Estimated by a model fitted to DFT

## Ca2Ge (001)/KI (100) stack
surrogate r2SCAN+rVV10 results
work of separation: 0.37 J/m²

## Hf (10-10)/monoclinic MoO2 (010) stack
surrogate r2SCAN+rVV10 results
work of separation: 4.31 J/m²

## TiGa3 (001)/PtCoO2 (0001) stack
surrogate r2SCAN+rVV10 results
work of separation: 5.78 J/m²

## CrB (111)/hexagonal La (0001) stack
surrogate r2SCAN+rVV10 results
work of separation: 3.16 J/m²

## K2Se (110)/Sr3V2O8 (01-12) stack
surrogate r2SCAN+rVV10 results
work of separation: 0.93 J/m²

## TiAlN2 (001) [rock salt (100)]/Pt2Ge (10-11) stack
surrogate r2SCAN+rVV10 results
work of separation: 2.6 J/m²

## YSi (001)/PbClF (001) stack
surrogate r2SCAN+rVV10 results
remark: this method failed a lab check: work of separation
work of separation: 0.91 J/m²

## Ho (0001)/Cu3Au (100) stack
surrogate r2SCAN+rVV10 results
work of separation: 3.34 J/m²

## F-43m AlSb(110) on Fd-3m C(110)
surrogate r2SCAN+rVV10 results
work of separation: 2.99 J/m²

## Y5Ge3 (0001)/RbTbSe2 (0001) stack
surrogate r2SCAN+rVV10 results
remark: this method failed a lab check: work of separation
work of separation: 0.74 J/m²

## SrZnO2 (001)/BaSiO3 (001) stack
surrogate r2SCAN+rVV10 results
work of separation: 1.33 J/m²

## SrHg (110)/SrHfO3 (010) stack
surrogate r2SCAN+rVV10 results
remark: this method failed a lab check: work of separation
work of separation: 1.15 J/m²

## TmIn3 (111)/Au (111) stack
surrogate r2SCAN+rVV10 results
work of separation: 2.22 J/m²

## TaS2 (0001)/Co2FeSi (110) stack
surrogate r2SCAN+rVV10 results
work of separation: 1.66 J/m²

## Hf5Ge3 (10-11)/InGaP2 (112) [zincblende (110)] stack
surrogate r2SCAN+rVV10 results
remark: this method failed a lab check: work of separation
work of separation: 2.2 J/m²

## Fd-3m PrPt2(110) on I-42d CuAlSe2(110)
surrogate r2SCAN+rVV10 results
remark: this method failed a lab check: work of separation
work of separation: 1.62 J/m²

## Ti4O5 (100)/TaRu (110) stack
surrogate r2SCAN+rVV10 results
work of separation: 3.78 J/m²

## P-3m1 Nd2O2Se(0001) on I-42d AgGaSe2(110)
surrogate r2SCAN+rVV10 results
work of separation: 0.55 J/m²

## Ti2N (110)/K (110) stack
surrogate r2SCAN+rVV10 results
work of separation: 0.85 J/m²

## LaSe (100)/ThN (111) stack
surrogate r2SCAN+rVV10 results
work of separation: 1.58 J/m²

## Ta2GaC (0001)/Ba2ZnO3 (010) stack
surrogate r2SCAN+rVV10 results
remark: this method failed a lab check: work of separation
work of separation: 0.62 J/m²

## PdHg (101)/CuAl2 (101) stack
surrogate r2SCAN+rVV10 results
work of separation: 2.56 J/m²

## F-43m BP(111)A on P-3m1 ZrSe2(0001)
surrogate r2SCAN+rVV10 results
work of separation: 0.64 J/m²

## LiPd (10-10)/In4Te3 (010) stack
surrogate r2SCAN+rVV10 results
remark: this method failed a lab check: work of separation
work of separation: 1.04 J/m²

## Mo2C (010)/LiZnN (110) stack
surrogate r2SCAN+rVV10 results
remark: this method failed a lab check: work of separation
work of separation: 2.89 J/m²

## CoGa (110)/BaPd (010) stack
surrogate r2SCAN+rVV10 results
work of separation: 1.39 J/m²

## Pm-3n Mo3Si(100) on P6/mmm AlB2(0001)
surrogate r2SCAN+rVV10 results
work of separation: 3.78 J/m²

## Fm-3m La(111) on Pna21 MgSiN2(100)
surrogate r2SCAN+rVV10 results
remark: this method failed a lab check: work of separation
work of separation: 2.26 J/m²

## Lu (10-10)/Cu2CdSnS4 (001) stack
surrogate r2SCAN+rVV10 results
remark: this method failed a lab check: work of separation
work of separation: 3.25 J/m²

## Fm-3m Na2Se(110) on Pm-3m ScF3(110)
surrogate r2SCAN+rVV10 results
work of separation: 0.88 J/m²

## YP (100)/YZn (110) stack
surrogate r2SCAN+rVV10 results
work of separation: 1.52 J/m²

## Cmcm ZrGe2(021) on I-42d CuGaSe2(110)
surrogate r2SCAN+rVV10 results
remark: this method failed a lab check: work of separation
work of separation: 0.98 J/m²